## C22H18N2O4 (space group P-1), C migration by the vacancy mechanism, charge: 2, path: the easiest
ML-HSE06 on a learned potential's paths results
migration barrier: 0.98 eV

## Ba2GeS4 (space group Ama2)
ML-HSE06 results
estimated band gap: 3.71 eV